Crystal  Space group  System  Theory  Remark  Result
Au2La3Ge4  C2/m  -  ML-r2SCAN  -  longitudinal wave speed c_L 4.16 km/s
CuZn(110) on Nb-ended NbB2(0001)  -  -  ML-r2SCAN+rVV10  this method failed a lab check  work of adhesion W_ad (at most 2γ_metal) 3.18 J/m2
Bi2CoLa  P4/nmm  -  ML-r2SCAN+rVV10  -  R(550 nm) 48.2 %
ZrTa(AsO4)3  R3c  -  ML-HSE06  -  estimated electronic band gap E_g with SOC included 5.57 eV
Y2SnSe4  C2/m  -  ML-r2SCAN+rVV10  -  estimated minimum direct band gap with spin-orbit coupling 1.32 eV
CoNb4Ge  I422  -  ML-r2SCAN  -  lowest plasmon energy 20.3 eV
Pu3ThCs2O12  C2/m  -  ML-r2SCAN with spin–orbit coupling  -  spin splitting ΔE_VB 0.00 meV
Ni5Ge3  P-1  -  ML-r2SCAN  -  vibrational contribution to the free energy at 1000 K -373 meV atom⁻¹
Pd2MgLaSi2  P-3m1  -  ML-r2SCAN  -  unscreened Drude plasma frequency ħω_p 5.05 eV
MgZnTe2  Cm  (11-1) surface, from the bulk band edges  ML-r2SCAN+rVV10  -  conduction band minimum below the vacuum level 3.45 eV
Cd3Al3K2Sb6N  P-6m2  -  ML-r2SCAN+rVV10  -  DOS at E_F with SOC 0.107 per eV per atom
CoFe3O6  Pna2_1  -  ML-r2SCAN+U  -  lowest energy among non-FM spin configurations, referenced to FM -205 meV per magnetic atom
As14H32Cl8Fe2N4O6  P-1  -  ML-r2SCAN+rVV10  -  density 2.69 g/cm³
AlAg2Y  P6_3/mmc  -  ML-r2SCAN  probably metallic, and in good metals electrons carry most of the heat  lower limit of lattice thermal conductivity 0.676 W/m·K
AlBaSi5O2N7  P-6c2  -  ML-r2SCAN  -  crystal binding energy relative to isolated atoms 6.06 eV atom⁻¹
Al2P2Se6  R-3  -  ML-r2SCAN+rVV10 and r2SCAN  -  electron effective mass including polaronic renormalisation 0.341 m₀